Learned estimates of DFT results for known or invented materials

[ML-r2SCAN] Mg2 O8 Sr1 V2 (space group #142) (remark: without LO-TO splitting): highest zone-center phonon frequency = 941 cm-1
[ML-r²SCAN+rVV10] Al1 O2 (space group #58) (remark: without LO-TO splitting): highest zone-center phonon frequency = 934 cm-1
[ML-r²SCAN+rVV10] Bi2 O2 Se1 (space group #166) (remark: without LO-TO splitting): highest zone-center phonon frequency = 431 cm-1
[ML-r2SCAN] Ga1 Nb2 O13 Ti2 V1 (space group #13) (remark: without LO-TO splitting): highest zone-center phonon frequency = 895 cm-1
[ML-r2SCAN] Cu1 Hf5 Sn3 (space group #193) (remark: without LO-TO splitting): highest zone-center phonon frequency = 224 cm-1
[ML-r2SCAN] O7 Sr2 V2 (space group #12) (remark: without LO-TO splitting): highest zone-center phonon frequency = 939 cm-1
[ML-r2SCAN] In1 O9 Ta3 (space group #173) (remark: without LO-TO splitting): highest zone-center phonon frequency = 962 cm-1
[ML-r2SCAN] Ni1 S4 Sc2 (space group #227) (remark: without LO-TO splitting): highest zone-center phonon frequency = 372 cm-1
[ML-r2SCAN] Ge3 Si21 Ti4 W8 (space group #10) (remark: without LO-TO splitting): highest zone-center phonon frequency = 463 cm-1
[ML-r2SCAN] O10 P2 Sr2 U1 (space group #2) (remark: without LO-TO splitting): highest zone-center phonon frequency = 1131 cm-1
[ML-r2SCAN] K1 Mn4 O7 Sb1 (space group #186) (remark: without LO-TO splitting): highest zone-center phonon frequency = 693 cm-1
[ML-r²SCAN+rVV10] ZnY2S4 (space group R3m) (remark: without LO-TO splitting): highest zone-center phonon frequency = 358 cm-1
[ML-HSE06] Ac2SeO6 (space group C2/c) (remark: without LO-TO splitting): highest zone-center phonon frequency = 830 cm-1
[ML-r²SCAN+U] Al1 As1 O4 (space group #12) (remark: without LO-TO splitting): highest zone-center phonon frequency = 929 cm-1
[ML-r²SCAN+rVV10] Hg1 Mg1 S1 Se1 (space group #160) (remark: without LO-TO splitting): highest zone-center phonon frequency = 318 cm-1
[ML-r²SCAN+U+rVV10] Ba1 Br4 Co1 (space group #141) (remark: without LO-TO splitting): highest zone-center phonon frequency = 231 cm-1